{"compound": "CaNiGaAl2", "space_group": "I4mm", "method": "ML-r²SCAN", "bulk modulus [GPa]": 80}